A fitted model's guesses for possibly hypothetical materials

With ML-r²SCAN, we obtain for Sr2GaPaO6 (I4/m, No. 87) a cohesive energy with SOC of 6.14 eV/atom.
Calculations on Zr4NiIr (I422) with ML-r²SCAN yield a cohesive energy with SOC of 6.08 eV/atom.
Calculations on Cs4CuAgAs2 (C2/m, No. 12) with ML-r²SCAN+rVV10 yield a cohesive energy with SOC of 2.57 eV/atom.
Calculations on Ba2IrPt3 (R-3m, No. 166) with ML-r²SCAN yield a cohesive energy with SOC of 4.98 eV/atom.